Machine-learning estimates, not calculations

1. BeO (space group P63mc), La migration by the vacancy mechanism, wurtzite, on Be's site, paired with a vacancy of Be, charge -1: surrogate r2SCAN meta-GGA migration barrier 2.69 eV
2. 3C-SiC (space group F-43m), diffusion of C-site O via C vacancies, neutral charge state: estimated r2SCAN meta-GGA migration barrier 3.91 eV
3. rock-salt TaC (space group Fm-3m), diffusion of Ta-site O via Ta vacancies: estimated r2SCAN meta-GGA migration barrier 5.21 eV
4. zinc-blende GaAs (space group F-43m), migration of the Y interstitial, 1+ charge state: ML-HSE06 hybrid DFT migration barrier 1.51 eV
5. orthorhombic NiSi (space group Pnma), diffusion of Si-site Zn via Si vacancies: ML-predicted r2SCAN meta-GGA migration barrier 1.72 eV
6. rutile SnO2 (space group P4_2/mnm), migration of the Si interstitial, 2+ charge state: estimated r2SCAN meta-GGA migration barrier 1.28 eV
7. orthorhombic YF3 (space group Pnma), migration of the Au interstitial, 1- charge state: ML-estimated r2SCAN meta-GGA migration barrier 0.93 eV
8. bixbyite Sc2O3 (space group Ia-3), migration of the Ta interstitial, 5+ charge state: ML-estimated r2SCAN meta-GGA migration barrier 2.57 eV
9. tetragonal ZrO2 (space group P4_2/nmc), migration of the Cr interstitial, 2+ charge state: surrogate r2SCAN meta-GGA migration barrier 2.29 eV
10. wurtzite GaN (space group P6_3mc), migration of the Mn interstitial, 3+ charge state: ML-predicted r2SCAN meta-GGA migration barrier 1.35 eV
11. diamond-cubic Si (space group Fd-3m), diffusion of Si-site N via Si vacancies, 1+ charge state: ML-estimated r2SCAN meta-GGA migration barrier 2.75 eV
12. zinc-blende CdTe (space group F-43m), migration of the W interstitial, 1+ charge state: ML-r2SCAN meta-GGA migration barrier 0.91 eV